To the reader: each result here is what a machine-learned model estimates the named functional would give, not a calculation or measurement. Some random noise has been added.

This section concerns LaAlO$_{3}$(10-10) covered first with 1.1e15 silicon atoms per square centimetre and then with Rh(001) (remark: not checked against measurements), whose separation energy per unit area (after relaxation, impurity kept on the side that minimizes the energy) in ML-predicted r2SCAN meta-GGA is 1.19 J m⁻².
The ML-predicted HSE06 hybrid DFT number for the binding energy of the complex (isolated defects minus complex) for neutral defects of the (W$_{\mathrm{i}}$–N$_{\mathrm{Ge}}$) defect complex in zinc-blende Si$_{0.5}$Ge$_{0.5}$ (F$\bar{4}$3m, compositionally ordered alloy) is about 2.1 eV.
System: an interface holding 10.4 oxygen atoms per square nanometre between Ba(110) and MgSiN$_{2}$(100) (remark: not checked against measurements); functional: ML-predicted r2SCAN meta-GGA; relaxed separation work (lower of the values for leaving the impurity on the film or on the substrate): 0.4 J m⁻².
For a system consisting of the complex formed by Li at an interstitial site and a substitutional In impurity in Si-I, the ML-predicted HSE06 hybrid DFT binding energy (positive if they attract) (between neutral defects) is about 1.6 eV.
Entry for TiN(001) in contact with TaSi$_{2}$(10-11) across an interface containing aluminum impurities at 1.1e15 cm⁻² (remark: this method has passed no lab check, and failed one on pairs that react): ML-predicted r2SCAN+rVV10 relaxed work of adhesion = 1.5 J m⁻².
Note on one titanium atom in an interstitial position added to a dopant-vacancy complex of composition Te4V in diamond-cubic Ge (Fd-3m): trapping energy (energy released when the neutral cluster binds one more neutral interstitial) with ML-predicted HSE06 hybrid DFT is 1.3 eV.
Note that the ML-predicted HSE06 hybrid DFT pair binding energy (energy released on pairing) for neutral defects for Ag on La's site next to S on O's site in hexagonal La2O3 (P-3m1) is 0.52 eV.
For reference, the ML-predicted HSE06 hybrid DFT binding energy (positive means attraction) for neutral defects for a pair made of interstitial Fe and a substitutional H dopant (Fe(i)–H(Si)) in diamond cubic Si is 2.50 eV.
For interstitial Au next to interstitial Ta in h-BN (P63/mmc), we find the ML-predicted HSE06 hybrid DFT E_bind (neutral defects, positive means attraction) to be 2.10 eV.
Estimated interfacial dopant segregation energy for one tin atom in place of a host Ge atom at the interface of Pt on Ge(111) (remark: an idealized interface) (ML-predicted r2SCAN meta-GGA): about -0.1 eV.
Going by ML-predicted HSE06 hybrid DFT, the binding energy (positive if they attract) (between neutral defects) for N on C's site next to Sr on Si's site in 3C-SiC (F-43m) should be 3.0 eV.
The ML-predicted r2SCAN meta-GGA number for the relaxed work of separation (cost per unit area of detaching the film, with the impurity on the more favourable face) of the Sn(100)/TaC(001) interface after the addition of 10.1 atoms/nm² of sulfur (remark: not checked against measurements) is 0.5 J m⁻².
For a system consisting of the boron interstitial attached to the N4V cluster in diamond-cubic germanium, the ML-predicted HSE06 hybrid DFT interstitial trapping energy (energy before capture minus energy after, neutral charge states throughout) is about 3.6 eV.
